These calculated values have been blurred a little, so none is exact

Q: What does approximate HSE06 give for a B_Si substitution next to a C_i interstitial in Si-I?
A: The stabilization energy of the pair in B_Si(-1) + C_i(0) → B_Si–C_i(-1) is 1.05 eV.

Q: What does approximate HSE06 give for the Al_Zn-N_O pair in crystalline InGaZnO4, with Ga and Zn ordered in rows?
A: The neutral binding energy is 1.35 eV.

Task: estimate the approximate HSE06 result for the Hf_Al-V_Al complex in wurtzite AlN (remark: v_Al can rearrange into a lower defect).
Answer: binding energy associated with Hf_Al(+1) + v_Al(-1) → Hf_Al–v_Al(0) 1.18 eV

Q: What does approximate HSE06 give for the Sn-on-Si substitution immediately neighbouring one F atom in place of a host O atom in α-quartz SiO2 (remark: the host may rearrange around F_O–Sn_Si(-1))?
A: The binding energy evaluated at the conduction band's bottom is 1.5 eV.

Task: estimate the approximate HSE06 result for a nearest-neighbor pair of Ti replacing a Mo atom and N in place of one S atom in 2H-MoS2 (P63/mmc).
Answer: binding energy for E_F pinned at mid-gap -0.02 eV

Task: estimate the approximate HSE06 result for S substituting for O and one Y atom in place of a host Hf atom on neighbouring sites in monoclinic HfO2 (remark: a level of S_O–Y_Hf may be missing).
Answer: binding energy for S_O(0) + Y_Hf(-1) → S_O–Y_Hf(-1) 0.41 eV

Q: What does approximate HSE06 give for the O monovacancy directly beside the Al_Sc substitutional defect in bixbyite Sc2O3?
A: The complex binding energy for total charge 0 is -0.01 eV.

Q: What does approximate HSE06 give for a single N atom replacing O next to H at an interstitial site in α-Al2O3?
A: The binding energy (positive if they attract) (between neutral defects) is 5.62 eV.

Task: estimate the approximate HSE06 result for aluminum on the zirconium site paired with an Al_Zr substitution in HfZrO4 (Pc) (an ordered alloy).
Answer: energy released by the reaction Al_Zr(-1) + Al_Zr(-1) → Al_Zr–Al_Zr(-2) -0.13 eV

Q: What does approximate HSE06 give for substitutional C on the B site as a nearest neighbour of substitutional C on the N site in h-BN (P63/mmc)?
A: The complex binding energy, C_B(+1) + C_N(0) → C_B–C_N(+1) is 0.86 eV.

Task: estimate the approximate HSE06 result for the As-on-Ge substitution with Bi occupying one Ge site as its nearest neighbour in diamond-cubic Ge (Fd-3m).
Answer: charge-neutral pair binding energy 0.01 eV

Q: What does approximate HSE06 give for Si in place of one Ga atom paired with a F interstitial in wurtzite GaN (remark: Si_Ga–F_i(+2) can rearrange into a lower defect; F_i can rearrange into a lower defect)?
A: The binding energy associated with Si_Ga(+1) + F_i(+1) → Si_Ga–F_i(+2) is -0.27 eV.

Task: estimate the approximate HSE06 result for Al at a Zr site paired with Ca substituting for Zr in monoclinic ZrO2 (remark: the host may rearrange around Al_Zr–Ca_Zr(0); the host may rearrange around Ca_Zr(0)).
Answer: association energy for Al_Zr(0) + Ca_Zr(0) → Al_Zr–Ca_Zr(0) 1.32 eV

Q: What does approximate HSE06 give for the As_Si-F_i complex in 4H-SiC?
A: The binding energy in the neutral charge state is 3.84 eV.

Task: estimate the approximate HSE06 result for Fe on Ga's site next to N on O's site in β-Ga2O3.
Answer: complex binding energy for total charge -1 -0.04 eV

Q: What does approximate HSE06 give for a single H interstitial immediately neighbouring F at a site normally held by O in quartz-type GeO2?
A: The neutral complex dissociation energy is 2.88 eV.